Estimates, from a fitted model

Each compound, then its ML-estimated electron affinity [electron-volts]
CH6NPtCl3 | 3.74
ZnP6H8C2S2 | 3.04
K2SnHgTe4 | 3.98